{"formula": "CuTaN2", "sg": "R-3m", "xc": "ML-HSE06 with spin-orbit coupling where it matters, over all directions", "electron effective mass m* [m_e]": 0.4}
{"formula": "Sr₂VO(AsO₄)₂", "sg": "Cc", "xc": "ML-r²SCAN+U", "electron effective mass m* [m_e]": 4}
{"formula": "C₃H₁₂F₃N", "sg": "Pnma", "xc": "ML-r²SCAN+rVV10", "electron effective mass m* [m_e]": 0.9}
{"formula": "Hg₃MnCl₈", "sg": "Pa3̄", "xc": "ML-r²SCAN+U+rVV10", "electron effective mass m* [m_e]": 0.4}